Approximate values from a learned model for possibly hypothetical materials (not simulated directly)

Calculations on tetragonal CsKTe (P4/nmm) with ML-HSE06 yield a predicted energy gap of 2.9 eV.